Estimated by a model fitted to DFT

| Crystal | Case | Functional | Binding energy (positive if they attract) (Zn_Hf(-1) + Cu_i(+2) → Zn_Hf–Cu_i(+1)) [eV] |
|---|---|---|---|
| hafnon, HfSiO4 | 1NN complex of a single Zn atom replacing Hf with the Cu interstitial | surrogate HSE06 | 2.73 |